Surrogate-model predictions for known or invented materials.

With an ML model of a dielectric-dependent hybrid+SOC, we obtain for CaHfO3/PbGeO3 on CaTiO3(001) (remark: this method failed a lab check) a valence-band edge of CaHfO3 above that of PbGeO3 of -1.08 eV. Calculations on hydrogen at an interstitial site (H_i) in Zn4Te3Se [P-43m] with an ML model of the study of a defect (r2SCAN+rVV10, against HSE06's band edges) (remark: further charges may be stable) yield a defect formation energy E_f (E_F at midgap, most favorable chemical potentials) of 2.13 eV. With ML-r2SCAN, from the Fermi surface, we obtain for LiLaIn6Ni4Rh6 [P21/m] a ⟨ħω_p⟩ of 2.86 eV. With ML-r2SCAN, we obtain for Mg9Ti3Al8Fe16 [Cmmm] an incompressibility of 87 GPa. Calculations on RhGa deposited on Si (111), with Sb segregation with ML-r2SCAN with HSE06 band edges (remark: this method failed a lab check) yield a Schottky barrier height for electrons of 0.46 eV. Calculations on SmNbSO3 [Fddd] with ML-r2SCAN yield an ε(0) of 19.0. Calculations on Li2V2Bi4Se7S3 [Pm] (calculated at 300 K) with ML-r2SCAN+rVV10 yield an isotopically pure κ_ph of 1.34 W m⁻¹ K⁻¹. Calculations on the Zr4CO(100) surface [I-4m2] with ML-r2SCAN yield a surface energy of 1.74 J/m^2. With ML-r2SCAN+rVV10, we obtain for the LaPO4 (010)/Mg (0001) interface (remark: this method failed a lab check) a reversible work per unit area to separate the interface into two free surfaces of 0.48 J/m^2. Calculations on Er6Zn3SnOs3Pt [P2_1/m] with ML-r2SCAN yield a ħω_p of 2.47 eV. With ML-r2SCAN, we obtain for Sc2AuCu [P21/m] a ħω_p of 3.25 eV. Calculations on the TaC2P4(0001) surface [P6_3/mmc] with ML-r2SCAN yield an electron work function of 5.39 eV. With ML-r2SCAN, we obtain for a neutral missing zinc atom (v_Zn) in LaPt4Zn6 [P-6m2] (Zn-rich chemical potentials) an energy of formation of 1.25 eV. With ML-r2SCAN+rVV10, we obtain for the Td-MoTe2/MoSi2N4 monolayer junction a W_ad (unrelaxed) of 0.27 J/m^2. Calculations on Fr5CuSb2 [R-3m] (temperature: 300) with ML-r2SCAN yield an average LTC at 300 K excluding isotope scattering, from r2SCAN Boltzmann transport calculations of 0.311 W m⁻¹ K⁻¹. With an ML model of a learned potential, we obtain for Ge40As22Te21Se17 glass (at.%) a density of 4.96 g/cm³. Calculations on amorphous Al/Ta-doped SiO2 (14 cation % Al and 4 cation % Ta) with an ML model of a learned potential yield a density of 2.43 g/cm³. Calculations on the Al–In antisite pair in In2AlC [P6_3/mmc] (charge: 0) with ML-r2SCAN yield a formation energy of a pair of neighbouring anti-site defects of 1.10 eV. Calculations on the cubic LaB6 (111)/monoclinic LaTaO4 (100) interface with ML-r2SCAN+rVV10 (remark: this method failed a lab check) yield a work per unit area to separate the interface into two free surfaces of 0.91 J/m^2. Calculations on the a-La0.6Nd0.4O1.5/MoS2 monolayer interface with ML-r2SCAN with hybrid band edges (remark: a learned potential made the glass; this method failed a lab check; 4f levels left out) yield an electron injection barrier of 3.62 eV. Calculations on Sb30Te58Se12 glass (at.%) with ML-r2SCAN+D3 (remark: a learned potential made the glass) yield an estimated band gap E_g excluding band-tail states of 0.93 eV. With ML-HSE06+SOC, we obtain for Al0.625Ga0.375Sb/In0.5Al0.5Sb on GaSb(001) (remark: this method failed a lab check) a conduction-band edge of In0.5Al0.5Sb above that of Al0.625Ga0.375Sb of -0.08 eV. Calculations on Ni2PdSe4 [Fd-3m] with ML-r2SCAN yield an intrinsic resistivity at 300 K of 50 micro-ohm cm. With ML-r2SCAN, we obtain for the InGa3S5(101) surface [P2_1] an ionization potential of 5.89 eV. Calculations on the ZrSiS/MoSe2 monolayer junction with ML-r2SCAN+rVV10 with HSE06 band edges (remark: this method failed a lab check) yield a Schottky barrier height for electrons of 1.06 eV. With ML-r2SCAN and r2SCAN+rVV10, we obtain for BaSeS2 [P-42_1m] an ε(0) of 12.1. Calculations on MgTa2Ti8Si4N18 [C2] with ML-r2SCAN yield an intrinsic resistivity at 300 K of 52 micro-ohm cm. With ML-r2SCAN+rVV10, we obtain for KRbIn2P2Se4S3 [P-1] (temperature: 300) an average LTC at 300 K excluding isotope scattering, from r2SCAN Boltzmann transport calculations of 0.39 W m⁻¹ K⁻¹. With ML-r2SCAN, we obtain for the (210) surface of TiIr [P4/mmm] an electron work function of 4.09 eV. With ML-r2SCAN+rVV10 with HSE06 band edges, we obtain for a cubic TiRu (110)/high-temperature hexagonal BaAl2O4 (0001) stack (remark: this method failed a lab check) a Schottky barrier height for electrons of 1.25 eV. With ML-r2SCAN+rVV10, we obtain for Ca4SbBr5 [P-1] an estimated energy gap of 1.95 eV. Calculations on the TaSn2(101) surface [Cccm] with ML-r2SCAN yield a surface energy of 1.09 J/m^2.